At the ML-r2SCAN+U level, the (101̄) facet of monoclinic Ca₅ZnO₆ (C2/m) shows an ionisation energy of 4.5 eV.
According to ML-r2SCAN+rVV10, the (21̄1̄1) facet of trigonal K₄Rb₂Mg₅Zn₁₀As₁₂ (P3) has an ionisation energy of 3.6 eV.